Estimates, from a fitted model

# ML-estimated index n; ML-estimated static dielectric constant; ML-estimated formation energy [eV/atom]
Sr$_2$C(NI)$_2$ 1.9 7.9 -1.31
F$_2$ 1.4 2.82 -0.22
LaMnSO6 (space group C2/c) 1.8 10.9 -2.48
IKSO$_4$ (space group P31c) 1.7 7.7 -1.51
ZnMgC$_{1.9}$Ni$_{0.1}$O$_6$ 1.7 7.8 -1.97
Rb$_2$Cd$_2$S$_{2.94}$Mo$_{0.06}$O$_{12}$ 1.6 7.2 -1.76
F$_2$Mg$_{0.85}$Zn$_{0.15}$ 1.4 5.7 -3.70
ZrPBr₃F₆ 1.6 5.4 -2.45
Ca$_2$Tm$_2$NiIrO$_8$ 2.0 15.3 -2.76
Gd3Ga2Pr3O12 2.0 16.9 -3.42
chromium osmium oxide (Cr$_2$Os$_2$O$_7$) 3.5 20.1 -1.61
K$_3$VMo$_3$H$_4$Se$_9$O$_6$ 2.3 8.2 -1.08
RbCr(GeO3)2 1.8 7.9 -2.11
neodymium magnesium aluminum oxide (Nd$_2$MgAl$_2$O$_7$) 2.0 17.1 -3.59
lithium chromium oxide (Li$_3$CrO$_3$) 1.9 10.4 -2.28
Zn(AlH$_3$)$_2$Cl$_2$ 1.7 5.5 -0.51
KCaCo$_2$B$_2$O$_6$F 1.7 8.5 -2.46
Li3AlPCO7 1.6 6.3 -2.59
KSc(SiO$_3$)$_2$ 1.7 7.8 -3.27
Na(NH$_3$)I 1.7 5.4 -0.65
RbNbSi$_3$O$_9$ 1.7 7.8 -2.98
LiNa3MnSO7 1.7 8.0 -2.04
K$_2$CaBr$_4$(H$_2$O)$_2$ 1.6 6.5 -1.63
Tl$_3$AsTe$_3$ 3.8 30.8 -0.22